Task: estimate the ML-r²SCAN on a learned potential's paths result for Mo migration by the vacancy mechanism in VMo (Fd-3m) (path: the easiest).
Answer: activation energy for migration 1.5 eV

Task: estimate the ML-r²SCAN on a learned potential's paths result for Sr diffusing interstitially in Sr$_4$IrO$_6$ (R-3c) (path: the easiest).
Answer: activation energy for migration 0.6 eV

Q: What does ML-HSE06 on a learned potential's paths give for Vac$_{Al}$ migration in FeAlN$_2$ (P3m1) (ion charge: 3, path: the easiest)?
A: The activation energy for migration is 1.9 eV.

Task: estimate the ML-r²SCAN on a learned potential's paths result for Sr migration by the vacancy mechanism in Sr2Hf7O16 (R-3) (charge: 2, path: the easiest).
Answer: activation energy for migration 1.4 eV

Q: What does ML-HSE06 on a learned potential's paths give for Na migration by the interstitial mechanism in Na5Cu3Ti4O12 (C2/m) (charge: -1, path: the easiest)?
A: The activation energy for migration is 0.4 eV.

Task: estimate the ML-HSE06 on a learned potential's paths result for O migration by the vacancy mechanism in SrCaMn2O6 (R3) (charge: -2, path: the easiest).
Answer: activation energy for migration 0.8 eV

Q: What does ML-HSE06 on a learned potential's paths give for S diffusing interstitially in Li$_2$MgSnS$_4$ (I-4) (path: the easiest)?
A: The activation energy for migration is 0.7 eV.

Task: estimate the ML-HSE06 on a learned potential's paths result for O migration by the vacancy mechanism in YNbO4 (C2/m) (charge: -2, path: the easiest).
Answer: activation energy for migration 0.6 eV

Task: estimate the ML-r²SCAN on a learned potential's paths result for Ti diffusing interstitially in Ti$_3$SiC$_2$ (P6$_3$/mmc) (path: the easiest).
Answer: activation energy for migration 1.5 eV

Q: What does ML-r²SCAN on a learned potential's paths give for Vac$_{W}$ migration in W$_2$Ni$_7$GaP$_3$ (I-4m2) (path: the easiest)?
A: The activation energy for migration is 2.6 eV.

Task: estimate the ML-r²SCAN on a learned potential's paths result for Si migration by the vacancy mechanism in La8Si5Bi (I-4) (path: the easiest).
Answer: activation energy for migration 1.6 eV

Q: What does ML-HSE06 on a learned potential's paths give for Vac$_{Te}$ migration in ZrTeO$_5$ (C2/c) (ion charge: 2, path: the easiest)?
A: The activation energy for migration is 2.6 eV.

Q: What does ML-r²SCAN on a learned potential's paths give for Vac$_{Co}$ migration in TaCo$_2$B (Pnma) (path: the easiest)?
A: The activation energy for migration is 2.1 eV.

Q: What does ML-r²SCAN on a learned potential's paths give for N diffusing interstitially in ZrNbN (P4/mmm) (path: the easiest)?
A: The activation energy for migration is 1.6 eV.

Task: estimate the ML-r²SCAN on a learned potential's paths result for Al diffusing interstitially in ScAl$_2$Si$_2$ (P-3m1) (path: the easiest).
Answer: activation energy for migration 0.6 eV

Q: What does ML-r²SCAN on a learned potential's paths give for Os diffusing interstitially in Sn$_{11}$OsO$_{24}$ (Pbcn) (ion charge: 2, path: the easiest)?
A: The activation energy for migration is 1.6 eV.